ML-r2SCAN+rVV10 gives cubic GeTe(100) deposited on orthorhombic Ag2GeO3(001) (remark: this method failed a lab check) an ideal work of separation of 1.45 J/m². ML-DFT (r2SCAN) predicts that a-Fe-B-Co-W (35 at.% B, 12 at.% Co and 4 at.% W, balance Fe) (remark: a learned potential made the glass) has a material density of 7.97 g/cm^3. ML-DFT (r2SCAN) predicts that ScCo2Sn (space group I41/amd) has an enthalpy of formation of -0.28 eV/atom. ML-DFT (r2SCAN) predicts that amorphous Si45Sb11Se21Te23 (remark: a learned potential made the glass) has a static relative permittivity of 12.3.